{"compound": "amorphous Si56Y40Ta4 oxynitride with 30% N", "method": "ML-r²SCAN", "remark": "a learned potential made the glass", "formation energy [eV/atom]": -2.68}
{"compound": "glassy Ga₈Ge₂₈Se₆₄", "method": "ML-r²SCAN+D3", "remark": "a learned potential made the glass", "formation energy [eV/atom]": -0.25}
{"compound": "glassy La₀.₄₆Al₀.₃₄Si₀.₂O₁.₆", "method": "ML-r²SCAN", "remark": "a learned potential made the glass", "formation energy [eV/atom]": -3.40}
{"compound": "glassy Si₀.₇₇Al₀.₁₄Mg₀.₀₉O₁.₈₄", "method": "ML-r²SCAN", "remark": "a learned potential made the glass", "formation energy [eV/atom]": -2.93}
{"compound": "amorphous Si80Al12Ti8 oxide", "method": "ML-r²SCAN", "remark": "a learned potential made the glass", "formation energy [eV/atom]": -2.95}
{"compound": "glassy Al₀.₄₅La₀.₃₁Si₀.₂₄O₁.₆₂", "method": "ML-r²SCAN", "remark": "a learned potential made the glass", "formation energy [eV/atom]": -3.30}
{"compound": "glassy Ta₀.₈₄Ti₀.₁₆O₂.₄₂", "method": "ML-r²SCAN", "remark": "a learned potential made the glass", "formation energy [eV/atom]": -2.77}
{"compound": "amorphous Sb66Ta34 oxynitride with 14% N", "method": "ML-r²SCAN", "remark": "a learned potential made the glass", "formation energy [eV/atom]": -1.95}
{"compound": "glassy Si₀.₄₅Sc₀.₂₇Mg₀.₂₁La₀.₀₇OxNy (N/(N+O) = 0.39)", "method": "ML-r²SCAN", "remark": "a learned potential made the glass", "formation energy [eV/atom]": -2.43}
{"compound": "glassy S₀.₇₅Ge₀.₂₅", "method": "ML-r²SCAN+D3", "remark": "a learned potential made the glass", "formation energy [eV/atom]": -0.19}
{"compound": "glassy Se₈₄Te₁₆", "method": "ML-r²SCAN+D3", "remark": "a learned potential made the glass", "formation energy [eV/atom]": 0.09}
{"compound": "amorphous Si54Ti31Y15 oxide", "method": "ML-r²SCAN", "remark": "a learned potential made the glass", "formation energy [eV/atom]": -3.09}
{"compound": "amorphous Si76La15Mg9 oxide", "method": "ML-r²SCAN", "remark": "a learned potential made the glass", "formation energy [eV/atom]": -3.04}
{"compound": "glassy Ge₀.₇₁Y₀.₂₁Ta₀.₀₈OxNy (N/(N+O) = 0.29)", "method": "ML-r²SCAN", "remark": "a learned potential made the glass", "formation energy [eV/atom]": -1.99}
{"compound": "glassy Si₀.₉Y₀.₁OxNy (N/(N+O) = 0.09)", "method": "ML-r²SCAN", "remark": "a learned potential made the glass", "formation energy [eV/atom]": -2.78}
{"compound": "amorphous Se82Ti13La5 oxide", "method": "ML-r²SCAN", "remark": "a learned potential made the glass", "formation energy [eV/atom]": -1.72}